According to ML-HSE06 with spin–orbit coupling, GaAsSb (Sb fraction 0.3125)/GaAlAs (Ga fraction 0.8125) (substrate: GaAs(001)) (remark: this method failed a lab check) has a conduction band step from GaAs₀.₆₈₇₅Sb₀.₃₁₂₅ to Ga₀.₈₁₂₅Al₀.₁₈₇₅As of 0.06 eV.

At the ML-HSE06 with spin–orbit coupling level, ZnS0.125Te0.875/In0.25Al0.5Ga0.25As0.9375Sb0.0625 on GaP(001) (remark: this method failed a lab check) shows a conduction band step from ZnS₀.₁₂₅Te₀.₈₇₅ to In₀.₂₅Al₀.₅Ga₀.₂₅As₀.₉₃₇₅Sb₀.₀₆₂₅ of -0.25 eV.